Properties predicted by machine learning for possibly hypothetical materials (not simulated directly).

ML-r²SCAN, quasi-harmonic to first order predicts that SeMoNi₂ in Pnma, orthorhombic has an average linear CTE at room temperature (r2SCAN) of 11.8 ppm/K.